ML estimates

## Fm-3m ZrO2(110) on Cmcm TaB(010)
ML-r2SCAN+rVV10 results
remark: this method failed a lab check
ideal work of separation: 3.04 J m-2

## Pm-3m AuZn(110) on Fd-3m Ge(110), fit 2
ML-r2SCAN+rVV10 results
remark: this method failed a lab check
ideal work of separation: 1.88 J m-2

## cubic CdTe(100) with a tetragonal ZrH$_2$(112) overlayer
ML-r2SCAN+rVV10 results
remark: this method failed a lab check
ideal work of separation: 1.24 J m-2

## hexagonal TaSi$_2$(0001) with a tetragonal Ga$_2$AsP(100) [zincblende (110)] overlayer
ML-r2SCAN+rVV10 results
remark: this method failed a lab check
ideal work of separation: 1.91 J m-2

## rock-salt TmN(100) with a L12 ThRh$_3$(110) overlayer
ML-r2SCAN+rVV10 results
remark: this method failed a lab check
ideal work of separation: 2.55 J m-2

## Pm-3n V3Si(111) on Pnma GdScO3(110)
ML-r2SCAN+rVV10 results
remark: this method failed a lab check
ideal work of separation: 2.52 J m-2

## Fm-3m SrCl2(111) on Ia-3d Y3Al5O12(100)
ML-r2SCAN+rVV10 results
remark: this method failed a lab check
ideal work of separation: 0.94 J m-2

## P4/nmm PrOBr(001) on P42/mnm GeO2(110)
ML-r2SCAN+rVV10 results
remark: this method failed a lab check
ideal work of separation: 0.25 J m-2

## P63/mmc MoSe2(0001) on P-3m1 CaMg2Bi2(0001)
ML-r2SCAN+rVV10 results
remark: this method failed a lab check
ideal work of separation: 0.39 J m-2

## Pnnm NiSb2(010) on Cmcm Sr2Ta2O7(010)
ML-r2SCAN+rVV10 results
remark: this method failed a lab check
ideal work of separation: 0.39 J m-2

## trigonal MgBr$_2$(0001) with an antifluorite K$_2$Te(110) overlayer
ML-r2SCAN+rVV10 results
remark: this method failed a lab check
ideal work of separation: 0.16 J m-2

## tetragonal Dy$_2$O$_2$Te(103) with a cubic Y$_2$Ti$_2$O$_7$(110) overlayer
ML-r2SCAN+rVV10 results
remark: this method failed a lab check
ideal work of separation: 1.15 J m-2

## δ-NbN(100) with a palmierite-type Ba$_3$V$_2$O$_8$(01-12) overlayer
ML-r2SCAN+rVV10 results
remark: this method failed a lab check
ideal work of separation: 1.01 J m-2

## monoclinic YNbO$_4$(22-1) with a rhombohedral ZnTiO$_3$(0001) overlayer
ML-r2SCAN+rVV10 results
remark: this method failed a lab check
ideal work of separation: 1.43 J m-2

## trigonal GaPO$_4$(10-10) with a tetragonal AlInP$_2$(100) [zincblende (110)] overlayer
ML-r2SCAN+rVV10 results
remark: this method failed a lab check
ideal work of separation: 0.90 J m-2

## orthorhombic SrGd$_2$O$_4$(001) with an antiperovskite K$_3$OI(100) overlayer
ML-r2SCAN+rVV10 results
remark: this method failed a lab check
ideal work of separation: 1.12 J m-2